Estimated by a model fitted to DFT

When NaCl-type KI(110) grown on zinc-blende BN(110) is calculated with ML-estimated r2SCAN+rVV10, the separation work is 0.28 J/m2. When Fddd RuGa2(010) on Cmc21 Zn2PN3(100) is calculated with ML-estimated r2SCAN+rVV10, the separation work is 1.65 J/m2. When tetragonal AgIn5Se8(001) grown on cubic Si(100) is calculated with ML-estimated r2SCAN+rVV10, the separation work is 1.12 J/m2. When rhombohedral RbDyO2(0001) grown on tetragonal SrMoO4(101) is calculated with ML-estimated r2SCAN+rVV10, the separation work is 0.53 J/m2. We ran ML-estimated r2SCAN+rVV10 on Cmcm Zr3AlN(021) on Im-3m Na(100) and found that its separation work is 1.1 J/m2. When Fddd Ag2SeO4(111) on P63/mmc InSe(0001) is calculated with ML-estimated r2SCAN+rVV10, the separation work is 0.42 J/m2. When tetragonal CuAl2(110) grown on rhombohedral Zr3O(0001) is calculated with ML-estimated r2SCAN+rVV10, the separation work is 3.4 J/m2. When hexagonal Ru(10-10) grown on hexagonal Zr5Al3C(10-10) is calculated with ML-estimated r2SCAN+rVV10, the separation work is 4.71 J/m2. When cubic YIr2(111) grown on trigonal BaMg2Sb2(0001) is calculated with ML-estimated r2SCAN+rVV10 (remark: this method failed a lab check: work of separation), the separation work is 2.48 J/m2. When orthorhombic Sr2Ge(100) grown on cubic MgTe2(100) is calculated with ML-estimated r2SCAN+rVV10, the separation work is 2.23 J/m2. We ran ML-estimated r2SCAN+rVV10 on A15 Nb3Te(110) grown on cubic Nb3Pt(110) and found that its separation work is 6.26 J/m2. We ran ML-estimated r2SCAN+rVV10 on tetragonal Zr9S2(101) grown on cubic CoGa(110) and found that its separation work is 3.36 J/m2. We ran ML-estimated r2SCAN+rVV10 on Pnma SnSe(100) on R-3m Bi2Se3(0001) and found that its separation work is 0.29 J/m2. We ran ML-estimated r2SCAN+rVV10 on cubic MgSe(100) grown on monoclinic Ta2O5(110) and found that its separation work is 0.8 J/m2. When Pm-3n Nb3Au(111) on R-3m Ca2PI(0001) is calculated with ML-estimated r2SCAN+rVV10 (remark: this method failed a lab check: work of separation), the separation work is 0.59 J/m2. We ran ML-estimated r2SCAN+rVV10 on trigonal Sb2Te(0001) grown on hexagonal MoC(10-10) and found that its separation work is 1.08 J/m2. We ran ML-estimated r2SCAN+rVV10 on hexagonal MgB2(10-10) grown on cubic PdCu3(110) and found that its separation work is 3.9 J/m2. When P213 PdGa(100) on Fd-3m YNi2(100) is calculated with ML-estimated r2SCAN+rVV10, the separation work is 3.26 J/m2. When I4/mmm TiAl3(101) on P-6m2 TaN(10-10) is calculated with ML-estimated r2SCAN+rVV10, the separation work is 2.72 J/m2. When L12 NbRh3(100) grown on rhombohedral YOF(0001) is calculated with ML-estimated r2SCAN+rVV10 (remark: this method failed a lab check: work of separation), the separation work is 0.7 J/m2. When RuAl(110) on BaWO4(101) (scheelite structure) is calculated with ML-estimated r2SCAN+rVV10 (remark: this method failed a lab check: a work of adhesion's change between two substrates), the ideal work of separation (W_sep) is 0.54 J/m2. When body-centered cubic Na(100) grown on monoclinic SrBi2O4(100) is calculated with ML-estimated r2SCAN+rVV10 (remark: this method failed a lab check: work of separation), the separation work is 0.31 J/m2. When the Cr(110)/WC-ended W2C(110) interface is calculated with ML-estimated r2SCAN+rVV10 (remark: this method has passed no lab check, and failed one on pairs that react), the ideal work of separation (W_sep) is 4.47 J/m2. When orthorhombic VB(010) grown on cubic HfW2(110) is calculated with ML-estimated r2SCAN+rVV10, the separation work is 5.54 J/m2. When Ag(001) on V2C(111) (ζ-Fe2N structure) is calculated with ML-estimated r2SCAN+rVV10 (remark: this method has passed no lab check, and failed one on pairs that react), the ideal work of separation (W_sep) is 2.45 J/m2. We ran ML-estimated r2SCAN+rVV10 on Im-3m V(100) on Cmcm BaZnOS(110) (remark: this method failed a lab check: work of separation) and found that its separation work is 2.87 J/m2. When cubic VN(100) grown on cubic CoSi2(111) is calculated with ML-estimated r2SCAN+rVV10, the separation work is 1.5 J/m2. When P-3m1 Co2AlSi2(0001) on P6222 NbSi2(10-11) is calculated with ML-estimated r2SCAN+rVV10, the separation work is 3.17 J/m2. When orthorhombic CrB(021) grown on hexagonal TaB2(10-11) is calculated with ML-estimated r2SCAN+rVV10, the separation work is 5.24 J/m2. We ran ML-estimated r2SCAN+rVV10 on cubic V3Si(110) grown on body-centered cubic K(110) and found that its separation work is 1.17 J/m2. We ran ML-estimated r2SCAN+rVV10 on tetragonal Pt2Si(112) grown on cubic RhSi(110) and found that its separation work is 2.76 J/m2. When the In(101)/Ni2B(101) interface is calculated with ML-estimated r2SCAN+rVV10 (remark: this method has passed no lab check, and failed one on pairs that react), the ideal work of separation (W_sep) is 2.67 J/m2.